{"compound": "Sc5Ni2Al", "space_group": "No. 140", "method": "ML-r²SCAN", "formation enthalpy [eV per atom]": -0.37}
{"compound": "TiTaGeC(11-22) surface", "space_group": "No. 186", "method": "ML-r²SCAN", "workfunction [eV]": 3.92}